Neural-network predictions for materials that may not exist.

[ML-r2SCAN+U] monoclinic Cr7IrO12 (P2/c, #13): mean electron effective mass = 8.5 m_e
[ML-r2SCAN] monoclinic Ba5CrN5 (C2/m, #12): mean electron effective mass = 1.29 m_e
[ML-r2SCAN] monoclinic Al3F11 (C2/m, #12): mean electron effective mass = 3.0 m_e
[ML-r2SCAN+rVV10] rhombohedral Ca3Pb4S7 (R3, #146): mean electron effective mass = 0.48 m_e
[ML-r2SCAN+rVV10] orthorhombic O8H6Br2CdN4 (Cmcm, #63): mean electron effective mass = 3.4 m_e
[ML-r2SCAN+U] triclinic LaCo2AlO5 (P1, #1): mean electron effective mass = 2.27 m_e
[ML-r2SCAN] rhombohedral Rb4Y3GaO8 (R-3m, #166): mean electron effective mass = 0.47 m_e
[ML-r2SCAN] monoclinic KPaTiO5 (C2/c, #15): mean electron effective mass = 20.0 m_e
[ML-r2SCAN] Ga2AlAsSe3 (Cm): mean electron effective mass = 0.167 m_e
[ML-r2SCAN+rVV10] cubic MgGa2S4 (Fd-3m, #227): mean electron effective mass = 0.36 m_e
[ML-r2SCAN+rVV10] orthorhombic Cs2Ga2P2S9 (Pmn21, #31): mean electron effective mass = 1.72 m_e
[ML-r2SCAN] NaLuW2O8 (I-4): mean electron effective mass = 2.53 m_e